Rough figures, taken from calculations and perturbed at random

When Co migration by the interstitial mechanism in In2O3 (Ia-3) (bixbyite, charge +3) is calculated with approximate DFT-r2SCAN (remark: At the highest saddle the closed shell isn't the lowest electronic state; If the spin changes on the way, to 2 unpaired electrons, the barrier in r2SCAN in the smaller cell could be as low as 1.27 eV; If the spin changes on the way, to 4 unpaired electrons, the barrier in r2SCAN could be as low as 1.04 eV; If the spin changes on the way, to 4 unpaired electrons, the barrier in HSE06 could be as low as 0.83 eV), the migration barrier in all three dimensions is 2.28 eV.
When diffusion of interstitial Br in bixbyite scandia (Ia-3) (+1 charge state) is calculated with approximate DFT-HSE06, the migration barrier in all three dimensions is 1.39 eV.
When diffusion of interstitial Zr in 3C-silicon carbide (F-43m) (+2 charge state) is calculated with approximate DFT-HSE06 (remark: If the spin changes on the way, to 2 unpaired electrons, the barrier in r2SCAN could be as low as 1.84 eV), the migration barrier in all three dimensions is 2.13 eV.
When O-vacancy-assisted migration of O-site Cl in rocksalt magnesia (Fm-3m) (+3 charge state) is calculated with approximate DFT-r2SCAN, the migration barrier in all three dimensions is 2 eV.